Neural-network predictions for real and hypothetical materials.

With an ML model of the study of adsorption in HSE06+D4 (starting from r²SCAN's structures), we obtain for the (101) surface of La4TaN5 (space group I4) an adsorption energy of O by HSE06+D4 of -2.39 eV.

With ML-r²SCAN, we obtain for Sc4Pd3Rh11 (space group R3m) a shear modulus of 82 GPa.

With ML-DD-RSH-CAM, we obtain for Se on B's site in LaB3O6 (space group Pca21) (remark: further charges may be stable) a transition level above valence band (0/-1) of 5.50 eV.

With ML-r²SCAN+rVV10, we obtain for amorphous Ga2O3-HfO2-Ta2O5 (27.4 mol% Ga2O3 and 20.7 mol% Ta2O5, balance HfO2) (remark: a learned potential made the glass) a Young's modulus of 114 GPa.

Calculations on Sr6N3Cl2F (space group P-3m1) with ML-r²SCAN+U yield a formation energy of -1.87 eV per atom.

Calculations on Sb on Se's site in Te2Se (space group P63mc) (in the growth that favours it most) with ML-r²SCAN+rVV10 with HSE06 band edges (remark: further charges may be stable) yield a formation energy with Fermi level in mid gap of 0.88 eV.

Calculations on orthorhombic Sb2Se3(101) with a cubic ScAl3(110) overlayer with ML-r²SCAN+rVV10 with HSE06 band edges (remark: this method failed a lab check) yield an electron barrier of 0.41 eV.

Calculations on Hf3Zr3Zn2Ga5Au5 (space group P-62m) with ML-r²SCAN yield a bulk modulus of 139 GPa.

Calculations on In0.0625Ga0.9375As0.625Sb0.375/Al0.5625Ga0.4375As on Al0.375Ga0.625P(001) with ML-HSE06 + SOC (remark: this method failed a lab check) yield an electron barrier from the first layer into the second of 0.03 eV.

With ML-r²SCAN, we obtain for Hf6Zr2O (space group Fm-3m) a bulk modulus of 117 GPa.

With ML-r²SCAN, we obtain for the Cd2SeTe(001)–Fe interface an interface energy of 3.10 J/m².

With ML-r²SCAN, we obtain for CaAu (space group Cmcm) (remark: without LO-TO splitting) a highest zone-center phonon of 178 cm⁻¹.

Calculations on the junction between CaHfO3 and La0.5Bi0.5Sc0.5In0.5O3, strained to KTaO3 (001) with an ML model of a dielectric-dependent hybrid + SOC (remark: this method failed a lab check) yield a hole barrier from the first layer into the second of -1.25 eV.

Calculations on Zr4IrIn3 (space group I4_1/amd) with ML-r²SCAN yield a bulk modulus of 111 GPa.

Calculations on Pd3PtCu6 (space group P2_1/m) with ML-r²SCAN yield a predicted band gap of 0.00 eV.

With ML-r²SCAN, we obtain for the LaBi2S4I(001) surface (space group P4/mmm) (from the bulk band edges) an ionization energy of 6.47 eV.

With ML-HSE06, we obtain for Cr7Ga16Ni8MoO48 (space group C2/c) a predicted band gap of 1.32 eV.

With ML-r²SCAN, we obtain for Be8Cr2Ge3N12 (space group P-31m) (temperature: 300) a mean lattice thermal conductivity with one isotope of each element at 300 K by the Boltzmann equation in r2SCAN of 33 W/(m K).

With ML-r²SCAN+rVV10 with HSE06 band edges, we obtain for hexagonal LiO(10-10) on a rhombohedral SrNiF6(11-20) substrate a valence offset (film less substrate) of 2.45 eV.

Calculations on amorphous Al55C25H20 (1.908 g/cm3) with ML-r²SCAN+rVV10 (remark: a learned potential made the glass) yield a Young's modulus of 101 GPa.

With ML-r²SCAN+rVV10, we obtain for amorphous Si66Ni20B14 oxide (remark: a learned potential made the glass) a density of 2.48 g/cm³.

Calculations on LaBS3 (space group C2/m) with ML-r²SCAN yield a bulk modulus of 60 GPa.

With ML-r²SCAN+rVV10 with HSE06 band edges, we obtain for single-layer SnSe2/Ca2N (remark: this method failed a lab check) an electron barrier of 0.00 eV.

With ML-r²SCAN, we obtain for Zr2Au (space group Pnma) a predicted band gap of 0.00 eV.